Estimates, from a fitted model

Columns: ML-estimated lattice constant a [ångströms]; ML-estimated formation enthalpy [eV/atom]; ML-estimated Debye temperature [K]; ML-estimated highest Γ-point phonon frequency [cm⁻¹]; ML-estimated average atomic volume [Å³ per atom]
SbSe24I3 (R3m, No. 160) is 12.04 0.02 141 300 30.4
R3c Li8Zn2Si3 is 6.38 -0.28 489 440 15.50
YTb (Pm-3m, No. 221) is 3.600 -0.06 188 130 32.3
Y0.2Sc0.8AgGe (P-62m, No. 189) is 7.29 -0.63 356 260 18.65
Rb2NaPbCl6 (Fm-3m, No. 225) is 10.68 -1.78 172 260 30.1
Fm-3m K2TlBiF6 is 8.74 -2.45 189 450 20.5
ZnSn(CrO3)2 (R-3, No. 148) is 5.691 -2.12 517 700 10.54
Na3S7Si2Yb (P63/mcm, No. 193) is 9.76 -1.44 278 600 22.5